Surrogate-model predictions

formula	functional	remark	work of separation [J/m²]
hexagonal WC (11-20)/orthorhombic NiSi (011) junction	ML-predicted r²SCAN+rVV10	-	4.35
orthorhombic Ni3B (010)/rhombohedral MgTiO3 (0001) junction	ML-predicted r²SCAN+rVV10	this method failed a lab check: work of separation	2.08
P63/mmc Mo2GaC(0001) on Fm-3m YB12(111)	ML-predicted r²SCAN+rVV10	-	7.31
Pnma Ca2SiO4(010) on R-3c InF3(01-12)	ML-predicted r²SCAN+rVV10	-	1.99
Sc(0001) on LiTaO3(10−10) (lithium niobate structure)	ML-predicted r²SCAN+rVV10	this method failed a lab check: a work of adhesion's change between two substrates	2.29
P-6m2 MoP(0001) on P4/mcc NbTe4(110)	ML-predicted r²SCAN+rVV10	-	2.7
W (100) (Im-3m)/cubic Ti3InN (111) junction	ML-predicted r²SCAN+rVV10	-	4.73
TiAl (101)–B-ended CuAl2-type W2B (001) interface	ML-predicted r²SCAN+rVV10	this method has passed no lab check, and failed one on pairs that react	4.37
trigonal Ag2F (01-11)/trigonal ThCu2P2 (10-11) junction	ML-predicted r²SCAN+rVV10	this method failed a lab check: work of separation	1.43
Pm-3m NbRh3(110) on P63/mmc LiO(0001)	ML-predicted r²SCAN+rVV10	this method failed a lab check: work of separation	4.73
trigonal Sc2C (10-10)/tetragonal Zr2Si (001) junction	ML-predicted r²SCAN+rVV10	-	2.4
cubic LaMg3 (100)/orthorhombic Gd3NbO7 (010) junction	ML-predicted r²SCAN+rVV10	this method failed a lab check: work of separation	1.46